Output of a DFT surrogate for materials that may not exist.

With ML-r²SCAN, we obtain for HgC4Te4S [R3m] a shear modulus G of 10.8 GPa.
With ML-DD-r²SCANH with spin-orbit coupling, we obtain for SrNb3H9 [No. 5] a predicted Eg of 0.80 eV.
With ML-r²SCAN+rVV10, we obtain for BaMg2Sb2(0001) on a Bi2O2Te(101) substrate (remark: this method failed a lab check) a work of separation (WoS) of 0.97 J/m2.
With ML-r²SCAN+rVV10, we obtain for a film of In(101) on MoN(10−11) (remark: this method failed a lab check) an interfacial cleavage energy of 2.09 J/m2.
Calculations on a-Bi0.66Zn0.34Ox with ML-r²SCAN with HSE06's shift (remark: a learned potential made the glass; this method failed a lab check) yield a predicted Tauc-plot optical bandgap of 2.96 eV.
With ML-r²SCAN, we obtain for DyCo3Ge3 [No. 139] a bulk modulus B0 of 140 GPa.
Calculations on a-Sb–Se (63 at.% Sb and 37 at.% Se) with ML-r²SCAN+rVV10 (remark: a learned potential made the glass) yield a formation energy per atom of -0.05 eV per atom.
Calculations on Rb2ZnSe2 [Ibam] with ML-r²SCAN+rVV10 yield a hole effective mass of 2.70 m_e.
With ML-r²SCAN, we obtain for the (010) surface of Ag2CdSnTe4 [No. 7] a VBM depth below vacuum of 5.28 eV.
With ML-r²SCAN with HSE06 band edges, we obtain for Ni5Ga3 on top of ZnSe(110) (remark: this method failed a lab check) an electron Schottky barrier of 0.91 eV.
Calculations on Ca16Zn7Bi7PPtN8 [No. 38] with ML-r²SCAN yield a shear modulus G of 36.2 GPa.
With ML-HSE06+SOC, we obtain for the junction between GaAs0.1875P0.8125 and Cd0.1875Mg0.8125S0.5625Se0.4375 grown on In0.275Al0.725As(001) (remark: this method failed a lab check) a conduction-band edge of the second layer above that of the first layer of 0.26 eV.
With ML-HSE06+SOC, we obtain for the junction between GaAs0.1875P0.75Sb0.0625 and AlAs grown on InP(110) (remark: this method failed a lab check) a conduction-band edge of the second layer above that of the first layer of 0.49 eV.
Calculations on the (001) surface of YNiRhGa2 [No. 129] with ML-r²SCAN yield a specific surface energy of 1.58 J/m2.
Calculations on Sc4NbN5 [No. 194] with ML-r²SCAN yield a predicted Eg of 0.00 eV.
With ML-r²SCAN+U, we obtain for Rh2DyCrO6 [No. 146] (remark: without LO-TO splitting) a highest-frequency Γ mode without LO–TO splitting of 652 cm^-1.
Calculations on CuAuBi2 [No. 139] with ML-r²SCAN yield a bare plasma frequency ωpl of 6.77 eV.
With an ML model of a dielectric-dependent hybrid+SOC, we obtain for the junction between NaTaO3 and CaSnSe3 grown on BaSnO3(001) (remark: this method failed a lab check) a conduction-band edge of the second layer above that of the first layer of -0.56 eV.
Calculations on the junction between Cd0.5625Mg0.4375Te and Cd0.75Mg0.25Te grown on CdTe(001) with ML-HSE06+SOC (remark: this method failed a lab check) yield a valence-band edge of the first layer above that of the second layer of -0.12 eV.
Calculations on ZrMnPdSn [No. 216] with ML-r²SCAN yield a bulk modulus B0 of 122 GPa.
Calculations on BeTi6N4 [No. 63] with ML-r²SCAN yield a room-temperature resistivity of 52 μΩ-cm.
Calculations on NaZr3Ga10 [No. 47] with ML-r²SCAN+rVV10 yield a bulk modulus B0 of 89 GPa.
With ML-r²SCAN+rVV10, we obtain for amorphous Ti65Si14Bi14Ge7 oxide (remark: a learned potential made the glass) a formation energy per atom of -2.91 eV per atom.
Calculations on the (101) surface of MgZrN2 [No. 59] with an ML model of the study of adsorption in HSE06 (starting from r²SCAN's structures) yield a HSE06 adsorption energy of OH of 0.37 eV.
Calculations on the (100) surface of TiZr2Se6 [No. 136] with ML-r²SCAN yield a specific surface energy of 0.29 J/m2.
Calculations on the point defect Pm_{Ca} in CaGa2O4 [No. 33] with ML-r²SCAN with HSE06 band edges (remark: further charges may be stable; 4f levels left out) yield a transition level ε(+/0) measured from the VBM of 4.84 eV.
With an ML model of the study of adsorption in HSE06 (starting from r²SCAN's structures), we obtain for the (210) surface of Sr2HfTi9O22 [No. 115] a HSE06 adsorption energy of H of -0.01 eV.
Calculations on CaBeAl3Ge4 [No. 160] with ML-r²SCAN yield a ΔEf of -0.16 eV per atom.
With ML-r²SCAN+rVV10, we obtain for the (010) surface of NiBi3 [No. 44] a work function of 4.03 eV.
Calculations on the (111) surface of KNiU2S4 [No. 63] with ML-LDA yield a work function of 3.66 eV.
Calculations on a-La0.45Zr0.31Al0.24Ox with ML-r²SCAN+rVV10 (remark: a learned potential made the glass) yield an elastic modulus of 102 GPa.
Calculations on a-P–C–H (64 at.% P, 15 at.% C and 21 at.% H, density 2.243 g/cm³) with ML-r²SCAN+rVV10 (remark: a learned potential made the glass) yield a formation energy per atom of 0.16 eV per atom.